Predictions of a model fitted to DFT for possibly hypothetical materials.

* Y$_{6}$NiRh (Pmc2$_{1}$), (010)-oriented surface: ML-r²SCAN workfunction 2.89 eV
* Ti$_{6}$O(0001) [P$\bar{3}$1c] contact to ZnSiN$_{2}$(120) [Pna2$_{1}$]: ML-r2SCAN+rVV10 with HSE06 band edges (remark: this method failed a lab check) n-type SBH 1.94 eV
* ZrReMn$_{2}$B$_{8}$ (Pmn2$_{1}$): ML-r²SCAN formation energy -0.48 eV atom⁻¹
* amorphous SiO2/HfO2 with an oxide layer of 50% Pr and 50% Zr: ML-r²SCAN (remark: a learned potential made the glass; this method failed a lab check; the HfO2 is largely crystalline) V$_{t}$ shift -0.373 V
* Ti$_{3}$Te (I4/mmm), (100)-oriented surface: ML-RPBE DFT (RPBE) adsorption energy for H* -0.97 eV
* Y4Ni15In (P4/mmm): ML-r²SCAN bare plasma frequency ω$_{pl}$ 2.72 eV
* I4/mmm TiAl3(001) on P63mc MgTe(11-20): ML-r2SCAN+rVV10 with HSE06 band edges (remark: this method failed a lab check) n-type SBH 1.14 eV
* silver aluminum selenide (AgAlSe$_{2}$) (I$\bar{4}$2d), neutral Ag vacancy ($\mathrm{V_{Ag}}$), Ag-rich: ML-r2SCAN+rVV10 formation energy E$_{f}$ 0.84 eV
* Al8VGa7Ag16S32 (P-1): ML-r²SCAN valence-band hole effective mass 9.3 m0
* TiTa$_{2}$Nb$_{2}$N$_{6}$ (C2/m), (60$\bar{1}$)-oriented surface: ML-RPBE DFT (RPBE) adsorption energy for O* -1.12 eV
* Ti$_{2}$Ni$_{2}$AlSb (I$\bar{4}$2d): ML-r²SCAN (remark: without LO-TO splitting) ω$_{max}$(Γ) 354 cm⁻¹
* V2CrRh6 (C2/m): ML-r²SCAN formation energy -0.28 eV atom⁻¹
* Sr$_{2}$CaCoFe$_{2}$F$_{14}$ (C2/c): ML-r2SCAN+U shear modulus G 29.2 GPa
* BaSrSiO3(TiN2) (R3c): ML-PBE0 formation energy -2.41 eV atom⁻¹
* Ra7In7IrCl35F4 (P21/c): ML-HSE predicted energy band gap 1.76 eV
* NiAl(110) on Sr2TiO4(001) (K2NiF4 structure): ML-r2SCAN+rVV10 with HSE06 band edges n-type SBH 0.11 eV
* Ta12Re4CuS4 (P-42m): ML-r²SCAN formation energy -0.49 eV atom⁻¹
* YN(100) [Fm$\bar{3}$m]/MgSc$_{2}$S$_{4}$(100) [Fd$\bar{3}$m] interface: ML-r2SCAN+rVV10 (remark: this method failed a lab check) work of separation W$_{sep}$ 0.79 J/m2
* TiO(NO3)2 (Pnma), O and N on each other's sites, charge: 0: ML-r²SCAN site-exchange energy for two neighboring atoms 3.63 eV
* ZnMnPtO4 (Imma): ML-r2SCAN+U valence-band hole effective mass 2.29 m0
* SrZnAsF (P4/nmm), Pm on Sr's site: ML-HSE (remark: further charges may be stable; 4f levels left out) charge-state transition level (+1/0) referenced to the VBM 1.42 eV
* junction between PbZr$_{x}$Ti$_{1-x}$O$_{3}$ (x = 0.75) and SrZr$_{x}$Hf$_{1-x}$O$_{3}$ (x = 0.25), pseudomorphic on Sr$_{0.5}$Pb$_{0.5}$Zr$_{0.5}$Ti$_{0.5}$O$_{3}$(001): an ML model of a dielectric-dependent hybrid + spin-orbit coupling (remark: this method failed a lab check) hole barrier from the first layer into the second layer 1.33 eV
* TlLiPa2S5 (I4/mcm): ML-r²SCAN predicted energy band gap 0.00 eV
* B$_{2}$Sr$_{2}$S$_{5}$/InAs interface: ML-r2SCAN with hybrid band edges (remark: a learned potential made the glass; this method failed a lab check) ΔE$_{c}$ (insulator relative to the semiconductor) 3.18 eV
* amorphous Te$_{27}$Ga$_{8}$Se$_{65}$: an ML model of a learned potential specific mass 4.77 g cm⁻³
* Ba$_{4}$Y$_{2}$Cu$_{5}$PdO$_{14}$ (Pmmm), (111)-oriented surface: ML-r²SCAN surface energy 1.00 J/m2
* HfRhAs (Pnma): ML-r²SCAN bare plasma frequency ω$_{pl}$ 0.93 eV
* Ga$_{5}$Si$_{3}$MoAu$_{3}$O$_{21}$ (Fm$\bar{3}$m), (331)-oriented surface, from the bulk band edges: ML-r²SCAN ionization energy 7.72 eV
* amorphous As$_{37}$Sb$_{27}$Te$_{36}$: ML-r2SCAN+rVV10 (remark: a learned potential made the glass) energy of formation 0.08 eV atom⁻¹
* ZrO$_{2}$ with a crystalline V$_{3}$HfC$_{4}$ overlayer, interfacial oxygen 7 nm⁻²: ML-r²SCAN (remark: a learned potential made the glass; this method failed a lab check) WF_eff 3.94 eV
* amorphous Al40Te37Fe23: ML-r2SCAN+rVV10 (remark: a learned potential made the glass) Young's modulus E 51.3 GPa
* P-4m2 Ga2AsP(100) [zincblende (110)] on P-3m1 HfSe2(0001): ML-r2SCAN+rVV10 with HSE06 band edges hole barrier from the film into the substrate 0.52 eV